Within ML-r2SCAN+rVV10, amorphous Si39Ge28Na24B9 oxide (remark: a learned potential made the glass) is found to have a gravimetric density of 2.9 g/cm^3.
a-P2O5-ZrO2-MgO (molar ratio 35.1:47.3:17.6) was studied in ML-r2SCAN+rVV10 (remark: a learned potential made the glass), where its gravimetric density equals 3.5 g/cm^3.
a-Si0.59Al0.35B0.06O0.79N0.67 was studied in ML-r2SCAN+rVV10 (remark: a learned potential made the glass), where its gravimetric density equals 2.8 g/cm^3.
amorphous Ba68Al32 oxynitride with 23% N was studied in ML-r2SCAN+rVV10 (remark: a learned potential made the glass), where its gravimetric density equals 5.0 g/cm^3.
a-ZrO2-Al2O3-Sc2O3 (molar ratio 74.2:20.8:5) was studied in ML-r2SCAN+rVV10 (remark: a learned potential made the glass), where its gravimetric density equals 4.8 g/cm^3.
Co89B8Si3 metallic glass was studied in ML-r2SCAN (remark: a learned potential made the glass), where its gravimetric density equals 8.6 g/cm^3.
a-ZnO-SiO2 (molar ratio 65:35) was studied in ML-r2SCAN+rVV10 (remark: a learned potential made the glass), where its gravimetric density equals 4.2 g/cm^3.
Within ML-r2SCAN, Co78Ge13Nb9 metallic glass (remark: a learned potential made the glass) is found to have a gravimetric density of 8.8 g/cm^3.